triclinic Ta2TeSe3I4 [P-1] by ML-r2SCAN+rVV10 -> shear modulus 11.5 GPa
orthorhombic Y2Co2Sb [Cmmm] by ML-r²SCAN -> shear modulus 43.4 GPa
triclinic KLi2AsS3 [P-1] by ML-HSE06 -> shear modulus 11.9 GPa
Sc3Be2AlV2O12 [C2/m] by ML-r²SCAN -> shear modulus 106 GPa